Output of a DFT surrogate for materials that may not exist (not calculations)

We ran ML-r2SCAN meta-GGA on Al2Te6Pd4Au (R-3) (remark: without LO-TO splitting) and found that its top zone-centre optical mode is 295 cm⁻¹.

When SmNdW2N6 (R3) is calculated with ML-r2SCANh (remark: without LO-TO splitting), the top zone-centre optical mode is 961 cm⁻¹.